Please note that all values here are machine-learned estimates of the indicated method's results, not actual calculations or measurements. Some random noise has been added.

For a monovacancy with one Sn and two As substituted in its first shell in germanium, the ML-predicted HSE06 total neutral-cluster binding energy is 3.7 eV.
For the full dissociation energy (cost of separating the cluster into a vacancy and individual dopants, all neutral) for a vacancy with two Be and one C on neighbouring lattice sites in silicon, the ML-predicted HSE06 value is 3.3 eV.
The predicted binding energy of the added interstitial for the defect in Ge made by adding one Ag atom in an interstitial position to the vacancy-dopant cluster B4V (remark: all defects neutral), using ML-predicted HSE06, is 3.2 eV.
[ML-predicted HSE06] The interstitial-to-cluster binding energy for the Ge3V complex in Si (Fd-3m) with a single Li interstitial attached (remark: all defects neutral) is 1.8 eV.
In this work, the binding energy for the 1NN complex of the Ag-on-Si substitution with the N interstitial in Si (Fd-3m) (remark: all defects neutral) at the ML-predicted HSE06 level is 1.0 eV.
Based on ML-predicted HSE06, the full dissociation energy (cost of separating the cluster into a vacancy and individual dopants, all neutral) for a vacant site bordered by one Se and two Al in substitutional positions in Si is estimated at about 5.2 eV.
This section concerns the Mn_i defect with the Al-on-Si substitution as its nearest neighbour in SiGe, ordered as zinc blende (the real alloy is random), whose pair dissociation energy (energy needed to split the neutral pair into isolated neutral defects) in ML-predicted HSE06 is about 1.4 eV.
If ML-predicted HSE06 is used for germanium containing Ga on the Ge sublattice and Ag at an interstitial site as nearest neighbours, the resulting pair dissociation energy (energy needed to split the neutral pair into isolated neutral defects) is 1.16 eV.
Density functional theory with ML-predicted HSE06 puts the total binding energy (fully separated minus clustered, neutral charge states throughout) for a monovacancy with one C and one Bi substituted in its first shell in germanium at 1.8 eV.
The predicted neutral-pair binding energy for a single Cr atom replacing Si and the Ca_Si substitutional defect side by side in SiGe, ordered as zinc blende (the real alloy is random), using ML-predicted HSE06, is about 0.9 eV.
Result for a single Ni interstitial immediately neighbouring the F_i defect in germanium (remark: all defects neutral), ML-predicted HSE06 level, defect-pair binding energy: about 0.7 eV.
The ML-predicted HSE06 functional places the interstitial-to-cluster binding energy for one Nb atom in an interstitial position added to the dopant-decorated vacancy N4V in germanium (remark: all defects neutral) at 2.69 eV.
Note that the ML-predicted HSE06 pair binding energy (energy of the isolated neutral defects minus that of the neutral pair) for a complex of N on the Ge sublattice and interstitial N at nearest-neighbour separation in SiGe is 2.5 eV.
Within the ML-predicted HSE06 approximation, the association energy (energy released on pairing, with all species neutral) for the first-neighbour pair formed by H at a site normally held by Si and an extra Co atom between lattice sites in SiGe, ordered as zinc blende (the real alloy is random) takes the value 2.19 eV.
For the ZnBeV cluster in Ge, the cluster binding energy (isolated neutral vacancy and dopants minus the neutral cluster) at the ML-predicted HSE06 level of theory is 1.7 eV.
Our ML-predicted HSE06 estimate of the pairwise binding energy for the nearest-neighbour configuration of substitutional C on the Si site and the F-on-Si substitution in SiGe, ordered as zinc blende (the real alloy is random) (remark: all defects neutral) is 0.56 eV.
Property: binding energy (cost of moving the two defects far apart, all species neutral); system: a defect pair in SiGe with a vacancy left by a missing Si atom next to an extra Sc atom between lattice sites; ML-predicted HSE06 value: 3.1 eV.
